Estimates for ideal, clean interfaces

At the surrogate r2SCAN+rVV10 level, P-6m2 MoP(10-11) on P63/mmc Ti2AlN(0001) shows a work of separation of 4.87 J/m².
At the surrogate r2SCAN+rVV10 level, LiGa (110)/YRh₂ (110) shows a work of separation of 2.72 J/m².
According to surrogate r2SCAN+rVV10, SrAg₅ (11-21)/TaSb₂ (20-1) has a work of separation of 1.58 J/m².
According to surrogate r2SCAN+rVV10, Fd-3m Ti2C(111) on R-3 ScCl3(0001) (remark: this method failed a lab check: work of separation) has a work of separation of 1.46 J/m².
According to surrogate r2SCAN+rVV10, Im-3m Cs(110) on Pnma ScAlO3(100) (remark: this method failed a lab check: work of separation) has a work of separation of 0.73 J/m².
At the surrogate r2SCAN+rVV10 level, NdTe (100)/ZrN (100) shows a work of separation of 1.21 J/m².
According to surrogate r2SCAN+rVV10, P63/mmc InSe(0001) on Fm-3m Rb2TeCl6(111) has a work of separation of 0.2 J/m².
At the surrogate r2SCAN+rVV10 level, Bi₂Te₂Se (0001)/CaWO₄ (001) shows a work of separation of 0.27 J/m².
According to surrogate r2SCAN+rVV10, CuScO₂ (11-20)/AlInN₂ (100) [wurtzite (11-20)] has a work of separation of 1.83 J/m².
At the surrogate r2SCAN+rVV10 level, R-3m KPrS2(10-14) on I-42d ZnSnSb2(110) shows a work of separation of 0.47 J/m².
According to surrogate r2SCAN+rVV10, Mg (10-11)/VTc (110) has a work of separation of 2.77 J/m².
According to surrogate r2SCAN+rVV10, Ag (110)/CoGe (110) has a work of separation of 2.15 J/m².
At the surrogate r2SCAN+rVV10 level, P63/mmc Mg(0001) on Pnma IrSi(101) shows a work of separation of 2.45 J/m².
According to surrogate r2SCAN+rVV10, Pd (111)/SrF₂ (110) (remark: this method failed a lab check: work of separation) has a work of separation of 0.56 J/m².
According to surrogate r2SCAN+rVV10, I4/mmm In(101) on P-3m1 Ba3MgNb2O9(0001) (remark: this method failed a lab check: work of separation) has a work of separation of 1.02 J/m².
At the surrogate r2SCAN+rVV10 level, NaO (10-10)/tetragonal GeO₂ (110) shows a work of separation of 2.01 J/m².
At the surrogate r2SCAN+rVV10 level, Sn (101)/ZnWO₄ (110) (remark: this method failed a lab check: work of separation) shows a work of separation of 0.69 J/m².
According to surrogate r2SCAN+rVV10, Ca₃GeO (121)/Cu₂SnS₃ (010) has a work of separation of 1.72 J/m².
At the surrogate r2SCAN+rVV10 level, YSF (0001)/Na₂Te (110) shows a work of separation of 0.72 J/m².
According to surrogate r2SCAN+rVV10, TiAl (101)/Ta₂Si (101) has a work of separation of 3.86 J/m².
According to surrogate r2SCAN+rVV10, bcc W (110)/cubic La (100) has a work of separation of 3.04 J/m².
According to surrogate r2SCAN+rVV10, Ag₃Sn (001)/TlF₃ (010) (remark: this method failed a lab check: work of separation) has a work of separation of 2.29 J/m².
According to surrogate r2SCAN+rVV10, SrMg (111)/PtCoO₂ (0001) has a work of separation of 4.6 J/m².
According to surrogate r2SCAN+rVV10, NbP (101)/YPt₃ (110) has a work of separation of 4.01 J/m².